A fitted model's guesses.

Calculations on YFeNiN2 [P3m1] with ML-DFT-r2SCAN yield a volume dependence of the magnetic moment, ∂ln m/∂ln V of 0.8.